Properties predicted by machine learning for known or invented materials (not simulated directly)

Sc5Ge4Ir6Pt4 (space group Pmmm, #47) was studied in ML-DFT (r2SCAN), where its best-axis ρλ equals 14.9 ×10⁻¹⁶ Ω m². Within ML-DFT (r2SCAN), CaNdCd6Os4 (space group P2/m) is found to have a volume-normalized absorption cross section of a small nanosphere in water (400–700 nm) of 14.9 μm²/μm³. Within ML-r²SCAN+rVV10, the perovskite YScO3 (110)/rhombohedral Th3N4 (0001) interface is found to have an interface dipole (ID) of -0.93 eV. AcBeAl (space group P2_13, #198) was studied in ML-DFT (r2SCAN), where its density equals 5.85 g/cm^3. the cubic CeO2 (110)/half-Heusler DyNiSb (100) interface was studied in ML-r²SCAN+rVV10, where its interface dipole (ID) equals -0.60 eV. C8H7TaO2 (space group P2_1, #4) was studied in ML-DFT (r2SCAN), where its r2SCAN-calculated gap in the absence of spin-orbit effects equals 3.02 eV. Ti10Cr16Sn6B2C (space group P-31m, #162) was studied in ML-DFT (r2SCAN), where its unscreened Drude plasma energy equals 1.76 eV. Within ML-r²SCAN+rVV10, the tetragonal Mo5Ge3 (110)/L10 NbIr (101) interface is found to have a Φ(Mo5Ge3) − Φ(NbIr) of 0.07 eV. Ga4Ag3As3Pb3Se19 (space group P2_1/c, #14) was studied in ML-DFT (r2SCAN), where its slope of E_g versus pressure equals -29 meV/GPa. Within ML-r²SCAN+rVV10, C8H6Br2N2S (space group Pca2_1, #29) is found to have an atomization energy per atom of 4.80 eV per atom. Within ML-DFT (r2SCAN), TaB2 (space group P6/mmm, #191) is found to have a longitudinal speed of sound of 6.98 km/s. Ni2RhPtSi2 (space group P4mm, #99) was studied in ML-DFT (r2SCAN), where its volume-normalized absorption cross section of a small nanosphere in water (700–1350 nm) equals 4.62 μm²/μm³.